Approximate values: calculated results with some random noise added.

For the junction between Ga0.3125Al0.6875Sb and In0.5Ga0.5As0.25P0.3125Sb0.4375, (001) orientation, at the in-plane lattice constant of InAs, we find the approximate HSE06+SOC hole barrier from the first layer into the second to be 0.08 eV.
In this work, the hole barrier from the first layer into the second for In0.125Ga0.875As0.8125P0.1875/GaAs on GaAs(001) at the approximate HSE06+SOC level is -0.2 eV.
Turning to the junction between Cd0.6875Zn0.3125S and Ge, (110) orientation, at the in-plane lattice constant of Ge, the approximate HSE06+SOC hole barrier from the first layer into the second amounts to about -1.9 eV.
Here the hole barrier from the first layer into the second for Zn0.1875Cd0.8125S/ZnSe on GaAs(001) is given by approximate HSE06+SOC as -0.66 eV.
Based on approximate HSE06+SOC, the hole barrier from the first layer into the second for InSb/In0.875Ga0.125Sb on InAs0.0625Sb0.9375(001) (remark: a layer has next to no gap) is estimated at about 0.0 eV.
[approximate HSE06+SOC] The hole barrier from the first layer into the second for Si0.375Ge0.625/Si0.5Ge0.5 on Si0.5Ge0.5(001) is 0.26 eV.
Density functional theory with approximate HSE06+SOC puts the hole barrier from the first layer into the second for the junction between AlP and Ga0.4375Al0.5625P, (001) orientation, at the in-plane lattice constant of Al0.5625Ga0.4375P at -0.2 eV.
For the junction between Ga0.4375In0.5625P and AlAs, (001) orientation, at the in-plane lattice constant of GaAs, approximate HSE06+SOC gives the hole barrier from the first layer into the second as about 0.05 eV.
The approximate dielectric-dependent hybrid+SOC hole barrier from the first layer into the second for the junction between LaScO3 and CaZrO3, (001) orientation, at the in-plane lattice constant of LaScO3 is 0.86 eV.
Approximate HSE06+SOC puts the hole barrier from the first layer into the second for the junction between MgSe0.9375S0.0625 and InP, (110) orientation, at the in-plane lattice constant of InP at about -1.45 eV.
In the case of β-Al0.5Ga1.5O3/β-Al1.25In0.5Ga0.25O3 on β-Al0.25Ga1.75O3(001) (remark: this method failed a lab check: barrier for holes), the hole barrier from the first layer into the second from approximate dielectric-dependent hybrid+SOC is about 0.1 eV.
